Machine-learning estimates for known or invented materials (not simulated directly).

| Crystal | Method | Remark | Electron barrier [eV] |
|---|---|---|---|
| film of ScSb on Si (111) | ML-r2SCAN with HSE06 band edges | this method failed a lab check | 0.3 |
| film of WB₂ on 3C-SiC (110) | ML-r2SCAN with HSE06 band edges | this method failed a lab check | 0.7 |
| film of Gd on GaN (0001) | ML-r2SCAN with HSE06 band edges | this method failed a lab check; 4f levels left out | 0.9 |
| film of TiPt₃ on BP (001) | ML-r2SCAN with HSE06 band edges | this method failed a lab check | 1.2 |
| film of MgEr on Si (100) | ML-r2SCAN with HSE06 band edges | this method failed a lab check; 4f levels left out | 0.1 |
| film of ZrIr₂ on Si (100) | ML-r2SCAN with HSE06 band edges | this method failed a lab check | 0.5 |
| film of ScB₁₂ on GaN (10-10) | ML-r2SCAN with HSE06 band edges | this method failed a lab check | 0.7 |
| W5Si3 on diamond(001) | ML-r2SCAN with HSE06 band edges | this method failed a lab check | 4.4 |
| film of ScGa₂ on AlN (000-1) | ML-r2SCAN with HSE06 band edges | this method failed a lab check | 2.0 |
| film of ScNi on 4H-SiC (0001) | ML-r2SCAN with HSE06 band edges | this method failed a lab check | 1.1 |
| Mg2Au on Si(001), with segregated Te | ML-r2SCAN with HSE06 band edges | this method failed a lab check | 0.4 |
| film of Ti₃Ga on InGaAs₂ (001) | ML-r2SCAN with HSE06 band edges | this method failed a lab check | -0.1 |
| film of AuSn on SiGe (110) | ML-r2SCAN with HSE06 band edges | this method failed a lab check | 0.8 |
| film of ErAu on 3C-SiC (100) | ML-r2SCAN with HSE06 band edges | this method failed a lab check; 4f levels left out | 0.4 |
| film of GdSi₂ on GaN (0001) | ML-r2SCAN with HSE06 band edges | this method failed a lab check; 4f levels left out | 0.5 |
| film of Tb on ZnO (10-10) | ML-r2SCAN with HSE06 band edges | this method failed a lab check; 4f levels left out | -0.2 |